# Neural-network predictions for real and hypothetical materials (not simulated directly)

- Li4Ni5Ti2O12 (P21): ML-r²SCAN+U shear elastic modulus 83 GPa